Machine-learning estimates, not calculations

Crystal & Space group & System & Functional & Remark & Result \\
\hline
monoclinic ZrO2 & - & Hf on Zr's site next to W on Zr's site & ML-predicted HSE06 & - & binding energy (positive if they attract) (between neutral defects) 0.02 eV \\
zinc-blende InP & F-43m & As on In's site next to Si on In's site & ML-predicted HSE06 & shallow levels aren't counted & +3/+2 level below the conduction band minimum 1.04 eV \\
zinc-blende GaAs & F-43m & Ni on Ga's site next to O on As's site & surrogate HSE06 & shallow levels aren't counted & transition level above valence band (0/-2) 1.26 eV \\
diamond & - & C-site Bi with an adjacent C vacancy in charge state -2 & surrogate HSE06 & - & migration energy 9.69 eV \\
AlAs & F-43m & interstitial Zr diffusion, zinc-blende, charge +2 & ML-r2SCAN & - & kinetic barrier to long-range diffusion 1.8 eV \\
zircon, ZrSiO4 & - & Br substituting O and migrating via a O vacancy, q = +1 & ML-estimated r2SCAN & - & kinetic barrier to long-range diffusion 3.97 eV \\
Hf0.5Zr0.5O2 in hafnia's polar orthorhombic form, with Hf and Zr in alternate (001) planes & - & first-neighbour pair formed by F occupying one O site and one Mn atom in an interstitial position & surrogate HSE06 & shallow levels aren't counted & CBM-referenced depth of ε(-2/-3) 0.09 eV \\
tetragonal rutile SnO2 & - & nitrogen in place of one oxygen atom next to a Cu_i interstitial & surrogate HSE06 & shallow levels aren't counted & thermodynamic charge transition level (+2/+1) from the valence band 1.29 eV \\
MoS2 & P63/mmc & vanadium migration by the interstitial mechanism, bulk 2H, charge +1 & ML-predicted hybrid DFT (HSE06) & - & migration barrier 1.04 eV \\
beta-Ga2O3 & C2/m & B_Ga-W_Ga pair & estimated HSE06 & - & stabilization energy of the pair in B_Ga(0) + W_Ga(+1) → B_Ga–W_Ga(+1) 0.19 eV \\
BN & F-43m & Be migration by the interstitial mechanism, zinc-blende, charge +2 & ML-predicted r2SCAN & - & diffusion barrier 1.62 eV \\
garnet Y3Al5O12 & - & Ta atom at an interstitial site [+5] & ML-r2SCAN & - & hopping barrier for long-range diffusion 2.15 eV \\
cubic Y2O3 & Ia-3 & C_Y substitution next to the Y vacancy & surrogate HSE06 & - & defect-pair binding energy for C_Y(+1) + v_Y(+1) → C_Y–v_Y(+2) 1.47 eV \\
bixbyite In2O3 & - & nearest-neighbor pair of Zn on the In site and a S_O substitution & ML-HSE06 & - & binding energy (positive if they attract) (Fermi level at the conduction band's bottom) 0.66 eV \\
alpha-quartz SiO2 & P3221 & Mg_Si substitutional defect immediately neighbouring Sr on the Si sublattice & ML-estimated HSE06 & - & binding energy for Mg_Si(-1) + Sr_Si(-1) → Mg_Si–Sr_Si(-2) 1.74 eV \\
Ge & Fd-3m & interstitial Fe atoms carrying total charge +3, diamond-cubic & estimated r2SCAN & - & migration enthalpy 0.63 eV \\